| formula | theory | remark | hole barrier from the first layer into the second [eV] |
|---|---|---|---|
| InAs0.9375Sb0.0625/Zn0.75Cd0.25Te interface grown on GaSb(001) | ML-HSE06 + SOC | this method failed a lab check | 0.11 |
| Cd0.25Mg0.75S/GaAs0.6875P0.3125 interface grown on GaAs(001) | ML-HSE06 + SOC | this method failed a lab check | -2.07 |